ML-r2SCAN+rVV10 predicts that amorphous Mg34Te27Sb22Al17 oxide (remark: a learned potential made the glass) has a Young's modulus of 87 GPa.